# Values estimated by a neural network for real and hypothetical materials

ML-r2SCAN gives the (112) surface of Zn2SeS (P-4m2) an E_vac − E_VBM of 6.13 eV.
ML-r2SCAN+rVV10 gives the (10-11) surface of Na4YTi3Se8 (R-3m) an E_vac − E_VBM of 3.67 eV.
ML-r2SCAN+rVV10 predicts that the (11-1) face of Br4NaSb (P2/c, no. 13) has an E_vac − E_VBM of 6.62 eV.
ML-r2SCAN gives the (001) face of Hf3K2O8 (P-1, no. 2) an E_vac − E_VBM of 3.38 eV.